# A fitted model's guesses for possibly hypothetical materials

CaBr2(100)/monoclinic ZrO2(110) junction by ML-r2SCAN+rVV10 (remark: this method failed a lab check) → ideal work of separation (W_sep) 0.66 J/m2
NaCl(100)/Pt(111) junction by ML-r2SCAN+rVV10 (remark: this method failed a lab check) → ideal work of separation (W_sep) 0.64 J/m2
SrO(100)/monoclinic MoO2(010) junction by ML-r2SCAN+rVV10 (remark: this method failed a lab check) → ideal work of separation (W_sep) 0.54 J/m2
GaSb(110)/CaS(100) junction by ML-r2SCAN+rVV10 (remark: this method failed a lab check) → ideal work of separation (W_sep) 0.26 J/m2
HfS3(001)/CsCl(110) junction by ML-r2SCAN+rVV10 (remark: this method failed a lab check) → ideal work of separation (W_sep) 0.24 J/m2
Y3Al5O12(110)/Hf3Al3C5(0001) junction by ML-r2SCAN+rVV10 (remark: this method failed a lab check) → ideal work of separation (W_sep) 2.46 J/m2
InNbO4(010)/Ta3N5(001) junction, fit 2 by ML-r2SCAN+rVV10 (remark: this method failed a lab check) → ideal work of separation (W_sep) 1.91 J/m2
BaF2(110)/Cr2O3(0001) junction by ML-r2SCAN+rVV10 (remark: this method failed a lab check) → ideal work of separation (W_sep) 1.08 J/m2
PtTe(0001)/cubic C(110) junction, fit 3 by ML-r2SCAN+rVV10 (remark: this method failed a lab check) → ideal work of separation (W_sep) 1.16 J/m2
PdSi(111)/cubic GeTe(110) junction by ML-r2SCAN+rVV10 (remark: this method failed a lab check) → ideal work of separation (W_sep) 1.35 J/m2
SrF2(111)/Cu3PSe4(110) junction by ML-r2SCAN+rVV10 (remark: this method failed a lab check) → ideal work of separation (W_sep) 0.26 J/m2
Cu3TaTe4(110)/hexagonal CdS(11-20) junction by ML-r2SCAN+rVV10 (remark: this method failed a lab check) → ideal work of separation (W_sep) 0.56 J/m2
Ba2OTe(001)/InGaO3(10-12) junction by ML-r2SCAN+rVV10 (remark: this method failed a lab check) → ideal work of separation (W_sep) 0.75 J/m2
AlF3(10-11)/ZnO(11-20) junction by ML-r2SCAN+rVV10 (remark: this method failed a lab check) → ideal work of separation (W_sep) 1.20 J/m2
P63/mmc Cr2AlC(0001) on R-3m RbSmO2(10-14) by ML-r2SCAN+rVV10 (remark: this method failed a lab check) → ideal work of separation (W_sep) 1.19 J/m2
V2B3(111)/ScF3(100) junction by ML-r2SCAN+rVV10 (remark: this method failed a lab check) → ideal work of separation (W_sep) 0.70 J/m2